Estimated by a model fitted to DFT

When a complex of a single N vacancy and substitutional Y on the Ga site at nearest-neighbour separation in wurtzite GaN is calculated with ML-estimated HSE06, the charge-conserving binding energy for Y_Ga(0) + v_N(+2) → Y_Ga–v_N(+2) is 0.56 eV.